{"formula": "Rb2CdGeTe4", "sg": "I-42m", "xc": "ML-r2SCAN", "estimated energy band gap [eV]": 0.96}
{"formula": "Sm2GeB2O8", "sg": "#60", "case": "(110) slab", "xc": "ML-r2SCAN", "surface energy σ [J/m^2]": 1.13}
{"formula": "In2GeS4", "sg": "#62", "case": "V_S^{0}, sulfur-rich environment", "xc": "ML-r2SCAN", "E_f [eV]": 2.16}
{"formula": "Co61Fe19Nb13Si7 glass", "xc": "ML-r2SCAN", "remark": "a learned potential made the glass", "formation energy per atom [eV/atom]": 0.01}
{"formula": "Sn11Sb10", "sg": "Immm", "xc": "ML-r²SCAN+rVV10", "shear modulus μ [GPa]": 30.2}
{"formula": "SrCa2WO6", "sg": "#146", "xc": "ML-r²SCAN+rVV10", "shear modulus μ [GPa]": 49}
{"formula": "Ca8RuZn2", "sg": "#8", "xc": "ML-r2SCAN", "plasma energy [eV]": 2.11}
{"formula": "Ba2GaIrSeO8", "sg": "#2", "xc": "ML-r²SCAN+U", "average linear thermal expansion coefficient at 300 K [ppm/°C]": 8.7}
{"formula": "bilayer Pt(OH)2", "xc": "ML-r²SCAN+rVV10", "remark": "this method failed a lab check", "work of separation [J/m^2]": 0.723}
{"formula": "MgH2", "sg": "I-42d", "case": "temperature: 300", "xc": "ML-r2SCAN", "average lattice thermal conductivity κL at 300 K without isotope scattering (Boltzmann transport equation, r2SCAN) [W/(m·K)]": 15.4}
{"formula": "bilayer ThTe2Br2", "xc": "ML-r²SCAN+rVV10", "remark": "this method failed a lab check", "work of separation [J/m^2]": 0.229}
{"formula": "CsGaH4", "sg": "P42/nmc", "case": "(001) surface", "xc": "ML-r2SCAN", "E_vac − E_VBM [eV]": 5.89}
{"formula": "Li2B2S5", "sg": "Cmcm", "xc": "ML-r²SCAN+rVV10, averaged at 300 K", "mean hole effective mass mh* [mₑ]": 1.96}
{"formula": "NaTa3O8", "sg": "#14", "xc": "ML-r²SCAN, quasi-harmonic to first order", "average linear CTE at 300 K (r2SCAN) [ppm/°C]": 6.6}
{"formula": "HfPtO4", "sg": "#13", "xc": "ML-r²SCAN+U, with HSE06's ε∞", "static dielectric constant κ": 14.9}
{"formula": "Y2O3 (yttrium oxide)", "sg": "#12", "case": "N_O", "xc": "ML-HSE06", "remark": "further charges may be stable", "(1+/0) donor level above the valence band [eV]": 1.67}